Estimates, from a fitted model

Columns: ML-estimated band gap [electron volts]; ML-estimated enthalpy of formation from the elements [eV/atom]; ML-estimated thermal conductivity [W/m·K]
Au2PtSn3S8: 1.4 -0.41 1.29
Cu3NbS3.92Se0.08 (P-43m): 2.5 -0.71 3.83
Sn0.99Bi0.0194Sc0.0006Ga0.02Te: 0.24 -0.30 2.38
In0.2Ga0.8Sb (P63mc): 0.57 -0.19 5.8
SrIn2Se4: 2.4 -1.1 1.06
Li2MgSnS4: 3.2 -1.2 4.38
GaP3N3Cl9: 4.4 -0.8 1.37
Li2CdIn2Se5: 2.4 -0.9 2.38
InTe0.5Se0.5: 0.78 -0.46 1.93
Rb2I6O: 1.3 -0.9 0.440
Na2Hg3S4: 2.3 -0.59 0.65
K2NaSmCl6: 6.1 -2.4 0.95
Li4.78Al0.22TeO6: 4.7 -2.1 2.78
K2Ba3Te4: 2.8 -1.7 1.10
Dy(AlS2)3: 2.9 -1.6 1.46
Ce6PbC22O22: 2.7 -1.5 2.92